Values estimated by a neural network for known or invented materials

C2/m Ga2O3(100) on P63mc AlN(11-20) by ML-r²SCAN+rVV10 with HSE06 band edges => valence-band edge of the film above that of the substrate -1.34 eV
I41/amd ZrSiO4(110) on P-4m2 AlInP2(100) [zincblende (110)] by ML-r²SCAN+rVV10 with HSE06 band edges => valence-band edge of the film above that of the substrate -3.75 eV
P-3m1 SrMg2As2(10-11) on P-4m2 InGaP2(100) [zincblende (110)] by ML-r²SCAN+rVV10 with HSE06 band edges => valence-band edge of the film above that of the substrate 0.15 eV
Te2O5(001) [P21] covered by BaSb2O6(10-12) [P-31m] by ML-r²SCAN+rVV10 with HSE06 band edges => valence-band edge of the film above that of the substrate -0.48 eV
SrS2(112) [I4/mcm] covered by LaCuOS(102) [P4/nmm], coincidence cell 3 by ML-r²SCAN+rVV10 with HSE06 band edges => valence-band edge of the film above that of the substrate -0.02 eV
SrBi2O4(100) [C2/m] covered by BaTiO3(110) [P4mm] by ML-r²SCAN+rVV10 with HSE06 band edges => valence-band edge of the film above that of the substrate -0.98 eV
Pnma Mg2SiO4(100) on P3221 SiO2(10-10) by ML-r²SCAN+rVV10 with HSE06 band edges => valence-band edge of the film above that of the substrate 0.67 eV
PtS(101) [P42/mmc] covered by Ca2Si(100) [Pnma] by ML-r²SCAN+rVV10 with HSE06 band edges => valence-band edge of the film above that of the substrate 0.60 eV
OsAs2(001) [Pnnm] covered by Li2PdO2(001) [Immm] by ML-r²SCAN+rVV10 with HSE06 band edges => valence-band edge of the film above that of the substrate -1.47 eV
BaSe(100) [Fm-3m] covered by BaWO4(001) [I41/a] by ML-r²SCAN+rVV10 with HSE06 band edges => valence-band edge of the film above that of the substrate -3.00 eV
P-3m1 MgAl2C2(0001) on P63/mmc MoSe2(0001) by ML-r²SCAN+rVV10 with HSE06 band edges => valence-band edge of the film above that of the substrate 0.91 eV
R-3m TlBiTe2(01-12) on P42/m La2Pd2O5(100) by ML-r²SCAN+rVV10 with HSE06 band edges => valence-band edge of the film above that of the substrate 1.62 eV
GeSb2Te4(0001) [R-3m] covered by CsCl(110) [Pm-3m] by ML-r²SCAN+rVV10 with HSE06 band edges => valence-band edge of the film above that of the substrate -2.22 eV
Ba2ZnSb2(010) [Ibam] covered by MgI2(01-11) [P-3m1] by ML-r²SCAN+rVV10 with HSE06 band edges => valence-band edge of the film above that of the substrate -2.76 eV
Fm-3m CdF2(110) on P21/m TiS3(001) by ML-r²SCAN+rVV10 with HSE06 band edges => valence-band edge of the film above that of the substrate -2.66 eV
F-43m BAs(110) on I41/amd ScPO4(100) by ML-r²SCAN+rVV10 with HSE06 band edges => valence-band edge of the film above that of the substrate 4.50 eV
Fm-3m LiBr(100) on P-31m CaSb2O6(10-12) by ML-r²SCAN+rVV10 with HSE06 band edges => valence-band edge of the film above that of the substrate 1.66 eV
P21/c SrNb2O6(101) on I-42d CuInSe2(101), fit 2 by ML-r²SCAN+rVV10 with HSE06 band edges => valence-band edge of the film above that of the substrate -3.12 eV
P-3m1 CaMg2Bi2(10-11) on I4/mmm Na4OI2(001) by ML-r²SCAN+rVV10 with HSE06 band edges => valence-band edge of the film above that of the substrate 2.74 eV
MoS2(0001) [P63/mmc] covered by ZnSe(111)A [F-43m] by ML-r²SCAN+rVV10 with HSE06 band edges => valence-band edge of the film above that of the substrate 0.49 eV
ZnGeP2(110) [I-42d] covered by Cu2O(110) [Pn-3m] by ML-r²SCAN+rVV10 with HSE06 band edges => valence-band edge of the film above that of the substrate -0.18 eV
Pnma BiCuS2(001) on Fm-3m CaF2(111) by ML-r²SCAN+rVV10 with HSE06 band edges => valence-band edge of the film above that of the substrate 4.05 eV
Nb2O5(100) [C2/c] covered by MgO(100) [Fm-3m] by ML-r²SCAN+rVV10 with HSE06 band edges => valence-band edge of the film above that of the substrate 0.54 eV
MoSe2(0001) [P63/mmc] covered by CaNb2O6(110) [Pbcn] by ML-r²SCAN+rVV10 with HSE06 band edges => valence-band edge of the film above that of the substrate -2.67 eV
K2SiF6(111) [Fm-3m] covered by CaGa2As2(11-20) [R-3m] by ML-r²SCAN+rVV10 with HSE06 band edges => valence-band edge of the film above that of the substrate 7.04 eV
GeO2(10-10) [P3121] covered by MgO(100) [Fm-3m] by ML-r²SCAN+rVV10 with HSE06 band edges => valence-band edge of the film above that of the substrate 0.83 eV
MoS2(0001) [P63/mmc] covered by LiI(111) [Fm-3m] by ML-r²SCAN+rVV10 with HSE06 band edges => valence-band edge of the film above that of the substrate 0.12 eV
Fm-3m BaF2(111) on C2/c Ta2O5(111) by ML-r²SCAN+rVV10 with HSE06 band edges => valence-band edge of the film above that of the substrate -2.13 eV
4H SiC(10-10) covered by Na2HgO2(001) [I4/mmm] by ML-r²SCAN+rVV10 with HSE06 band edges => valence-band edge of the film above that of the substrate -0.30 eV
CaO2(001) [I4/mmm] covered by CaNb2O4(100) [Pbcm] by ML-r²SCAN+rVV10 with HSE06 band edges => valence-band edge of the film above that of the substrate 2.84 eV
P213 OsSi(110) on P63/m PrBr3(10-10) by ML-r²SCAN+rVV10 with HSE06 band edges (remark: 4f levels left out) => valence-band edge of the film above that of the substrate 2.61 eV
Si(111) [Fd-3m] covered by LiI(100) [Fm-3m], coincidence cell 3 by ML-r²SCAN+rVV10 with HSE06 band edges => valence-band edge of the film above that of the substrate -2.27 eV